crystal	symmetry	method	surface energy [J/m²]
HgIn4Se7(2 0 1) slab	C2	ML-r²SCAN	0.39
Mg4ON2(2 1 1) slab	Fd-3m	ML-r²SCAN	1.81